I41md NbP(001) on R-3m BaSiF6(10-10)
functional: ML-r2SCAN+rVV10 with HSE06 band edges
remark: this method failed a lab check
Schottky barrier height for electrons: 3.04 eV

Cd2GeSiAs4 (2 1 1) in I-4, #82
functional: ML-r2SCAN
surface energy σ: 0.67 J m⁻²

Y5Sc5Te2Ru5Rh3 in Immm
functional: ML-r2SCAN
shear modulus of elasticity: 46.2 GPa

amorphous Sb54Ge36Ga10 oxide
functional: ML-r2SCAN+rVV10
remark: a learned potential made the glass
density ρ: 5.10 g/cm3

KYMg2SiSe6 in P-1
functional: ML-HSE06
predicted band gap Eg: 3.03 eV

Ta6I7 in R-3m, #166
functional: ML-r2SCAN
incompressibility: 20.9 GPa

K(110) on an YAlO3(010) (orthorhombic perovskite type) substrate
functional: ML-r2SCAN+rVV10 with HSE06 band edges
Schottky barrier height for electrons: 3.01 eV

Bi6ON2 in P-31m, #162
functional: ML-r2SCAN
bulk resistivity at room temperature: 85 μΩ-cm